Estimates for ideal, clean interfaces

Calculations on lanthanum aluminate (01-12) (R-3c) on tungsten trioxide (001) (P4/nmm) with estimated r2SCAN+rVV10 yield an interfacial work of separation of 2.3 J/m².

With estimated r2SCAN+rVV10, we obtain for Pmmn Cu3Ge(100) on Fd-3m HfMo2(110) an interfacial work of separation of 3.9 J/m².

Calculations on copper(001) bonded to tantalum pentoxide (110) with estimated r2SCAN+rVV10 (remark: this method failed a lab check: a work of adhesion's change between two substrates) yield an interfacial work of separation of 1.1 J/m².

With estimated r2SCAN+rVV10, we obtain for calcium iodide (0001) (P-3m1) on gallium phosphide (111)B (F-43m) an interfacial work of separation of 0.2 J/m².